A fitted model's guesses for known or invented materials (not first-principles results).

formula, symmetry, theory, refractive index anisotropy (Δn)
BiNbO₄ (bismuth niobium oxide), "P6̄2m, no. 189", "ML-HSE06, of the electrons alone, at long wavelengths", 0.14
Mg₁₅PtS₁₆ (magnesium platinum sulfide), "Im3̄m, no. 229", ML-DFT (r2SCAN), 0.00
TiGaLiGeO₆, "P1, no. 1", "ML-r2SCAN, of the electrons alone, at long wavelengths", 0.15
CaBe₂CrN₄ (calcium beryllium chromium nitride), "P4₂, no. 77", ML-DFT (r2SCAN), 0.12
GeLaAgSe₃, "Pnma, no. 62", ML-DFT (r2SCAN), 0.22
Na2CuCl4, Cmce, ML-hybrid DFT (HSE06), 0.08
Mg2SO5, C2/c, ML-DFT (r2SCAN), 0.02
Sm₂C₃N₆, "C2/m, no. 12", ML-DFT (r2SCAN), 0.64
Re₂Ca₆TeSe₃O₂₁, "C2/m, no. 12", ML-hybrid DFT (HSE06), 0.11
Li2CN2I, R-3m, ML-PBEsol+U, 0.24
TbInO₃ (terbium indium oxide), "Pnma, no. 62", ML-DFT (r2SCAN), 0.04
AuTaO₃ (gold tantalum oxide), "C2/m, no. 12", ML-DFT (r2SCAN), 0.20